Calculated results with some random noise added

Calculations on N on O's site next to Sr on Zr's site in monoclinic ZrO2 [P21/c] with approximate HSE06 hybrid DFT (remark: N_O–Sr_Zr(+5) may not be converged) yield a transition level (5+/3+) above Ev of 0.77 eV. With approximate r2SCAN meta-GGA, we obtain for Cl_i diffusion in zinc blende AlAs [No. 216] (q=-1) (remark: r2SCAN's barrier changed by -0.40 eV from the smaller supercell to the larger, so it may not be converged in the cell's size) a migration barrier for 3D diffusion of 1.43 eV. With approximate HSE06 hybrid DFT, we obtain for a defect pair of a substitutional Sb dopant and a substitutional N dopant in c-Si a complex binding energy (N_Si (q = -1) + Sb_Si (q = +1) ⇌ (N_Si–Sb_Si) (q = 0), positive means attraction) of 1.73 eV. With approximate HSE06 hybrid DFT, we obtain for a defect pair of Ta on the Hf site and La on the Hf site in o-HfO2 [No. 29] (remark: some electrons of La_Hf–Ta_Hf(-6) may be the host's own; La_Hf–Ta_Hf(-6) may not be converged; some electrons of Ta_Hf(-5) may be the host's own; Ta_Hf(-5) may not be converged) a complex binding energy (EF at the CBM, positive means attraction) of -0.4 eV. With approximate r2SCAN meta-GGA, we obtain for Zn migration by the interstitial mechanism in AlN [P63mc] (wurtzite, charge 0) an E_mig within the (0 0 1) plane of 0.21 eV. Calculations on a defect pair of Mg on the Ga site and B on the Ga site in alpha-GaN with approximate HSE06 hybrid DFT yield an acceptor level (0/-) above Ev of 0.81 eV. Calculations on a defect pair of S on the O site and Li on the Ga site in β-Ga2O3 [No. 12] with approximate HSE06 hybrid DFT yield a transition level (2+/0) below Ec of 2.04 eV. With approximate HSE06 hybrid DFT, we obtain for a defect pair of Li on the Be site and B on the Be site in wurtzite BeO [No. 186] a complex binding energy (EF at midgap, positive means attraction) of 0.52 eV.